Surrogate-model predictions

| Compound | Method | Remark | Ideal work of separation [J/m²] |
|---|---|---|---|
| rhombohedral GaF₃(101̄4) deposited on orthorhombic ThS₂(011) | ML-r2SCAN+rVV10 | - | 1.64 |
| orthorhombic CuTe(001) deposited on hexagonal ZrNi₃(101̄0) | ML-r2SCAN+rVV10 | - | 1.59 |
| orthorhombic Cu₃Al(100) deposited on cubic Na₂O(111) | ML-r2SCAN+rVV10 | this method failed a lab check: work of separation | 0.53 |
| orthorhombic CrB(111) deposited on cubic Ni(111) | ML-r2SCAN+rVV10 | - | 4.49 |
| cubic LiBr(110) deposited on cubic RbF(100) | ML-r2SCAN+rVV10 | - | 0.34 |
| hexagonal FeSn(0001) deposited on tetragonal V₅Si₃(101) | ML-r2SCAN+rVV10 | - | 3.95 |
| Fm-3m NaH(100) on Pna21 LiB3O5(100) | ML-r2SCAN+rVV10 | - | 0.46 |
| tetragonal CoGa₃(111) deposited on trigonal Sb₂Te(0001) | ML-r2SCAN+rVV10 | - | 0.91 |
| hexagonal PtSn(101̄1) deposited on hexagonal Hf₂S(101̄0) | ML-r2SCAN+rVV10 | - | 2.67 |
| cubic RbMnF₃(100) deposited on rhombohedral KPrS₂(101̄4) | ML-r2SCAN+rVV10 | - | 1.05 |
| Cmcm SrSn(001) on Fm-3m HfN(100) | ML-r2SCAN+rVV10 | - | 1.13 |
| I41/amd Zr9S2(001) on I4/m Nb4N5(001) | ML-r2SCAN+rVV10 | - | 3.52 |
| tetragonal TiGa₃(001) deposited on tetragonal Cu₂HgGeS₄(001) | ML-r2SCAN+rVV10 | this method failed a lab check: work of separation | 1.91 |
| P-3m1 Hf2N2S(0001) on R-3m GeSb2Te4(0001) | ML-r2SCAN+rVV10 | - | 0.35 |
| tetragonal ZnIn₂Te₄(100) deposited on cubic SrS(100) | ML-r2SCAN+rVV10 | - | 0.3 |
| hexagonal MgB₂(101̄1) deposited on orthorhombic RuP₂(001) | ML-r2SCAN+rVV10 | this method failed a lab check: work of separation | 2.45 |
| Fm-3m LuS(100) on P63/mmc V2GaC(0001) | ML-r2SCAN+rVV10 | - | 2.52 |
| P63/mmc Ti3SiC2(0001) on P6/mmm NbB2(0001) | ML-r2SCAN+rVV10 | - | 7.35 |
| cubic Mo(110) deposited on orthorhombic InGaN₂(110) [wurtzite (10-10)] | ML-r2SCAN+rVV10 | this method failed a lab check: work of separation | 2.81 |
| P63mc GaN(10-10) on P-3m1 MgCl2(0001) | ML-r2SCAN+rVV10 | - | 0.28 |
| cubic Cu(100) deposited on tetragonal Ni₂B(101) | ML-r2SCAN+rVV10 | - | 3.92 |
| hexagonal LaSeF(101̄0) deposited on tetragonal Ba₂SnO₄(001) | ML-r2SCAN+rVV10 | - | 0.76 |
| cubic NbRh₃(111) deposited on cubic AgI(110) | ML-r2SCAN+rVV10 | this method failed a lab check: work of separation | 1.31 |
| cubic NbN(100) deposited on cubic LaSe(100) | ML-r2SCAN+rVV10 | - | 1.25 |
| cubic Cu₃NbS₄(100) deposited on orthorhombic CaSnO₃(010) | ML-r2SCAN+rVV10 | - | 1.05 |
| cubic Ni(100) deposited on tetragonal Nb₃B₂(111) | ML-r2SCAN+rVV10 | - | 4.71 |
| Cmc21 BaMgF4(010) on Cc Cu2SiS3(010) | ML-r2SCAN+rVV10 | - | 0.44 |
| Pm-3m HfRu(110) on Pnma LaGaO3(100) | ML-r2SCAN+rVV10 | this method failed a lab check: work of separation | 2.77 |
| cubic TiN(100) deposited on orthorhombic BiTi₈O₇(010) | ML-r2SCAN+rVV10 | - | 2.05 |
| SiC(110) (F4̄3m) deposited on cubic InSb(110) | ML-r2SCAN+rVV10 | - | 1.2 |
| cubic Ni₃Si(111) deposited on trigonal PdTe₂(0001) | ML-r2SCAN+rVV10 | - | 1.78 |
| tetragonal CrO₂(100) deposited on cubic YP(100) | ML-r2SCAN+rVV10 | - | 1.48 |